IrMn8NiPdPt (P4/mmm, No. 123) by ML-r2SCAN meta-GGA → formation energy from the elements -0.4 eV per atom
Hf7TiGaPd12 (Cm) by ML-r2SCAN meta-GGA → formation energy from the elements -0.8 eV per atom